NdSb2O4I in #123; ML-DFT-r2SCAN; formation energy -2.03 eV per atom